ZnRh6Ba (P4/mmm) was studied in ML-r²SCAN, where its maximum plasma frequency equals 4.1 eV.

Within ML-r²SCAN, NiCa2Si3 (R-3m) is found to have a v_l of 7.0 km/s.